Estimates, from a fitted model

For each compound: ML-estimated melting point [K]; ML-estimated formation enthalpy [eV per atom]; ML-estimated Debye characteristic temperature [K]; ML-estimated bulk modulus [GPa]
Al2Fe5, 1663, -0.20, 467, 138
K3Sb2I9, 772, -0.88, 119, 12.6
Ga4MgSe7, 1259, -0.91, 234, 43.2
Zn5Cs6Cl16, 657, -1.92, 150, 14.3
H2CO3, 297, -1.22, 318, 11.3
K6Sn13PbS29, 965, -0.74, 212, 27.1
Dy2Se3, 1923, -2.10, 235, 71
SbSe2, 831, -0.21, 172, 29.6